{"formula": "amorphous SiO2/HfO2 stack with an oxide layer whose cations are 50% barium and 50% tungsten at a combined areal density of 3.6×10¹⁴ cm⁻²", "xc": "ML-r²SCAN", "remark": "a learned potential made the glass; this method failed a lab check; the HfO2 is largely crystalline", "threshold voltage shift ΔV_th [V]": -0.815}